Estimates from a network trained on simulations for known or invented materials.

- AlLiSi(201) surface (Cmmm, No. 65): ML-DFT-r2SCAN work function φ 3.80 eV
- TiY5S6 (P63/mcm), (11-20) surface: ML-DFT-r2SCAN work function φ 2.76 eV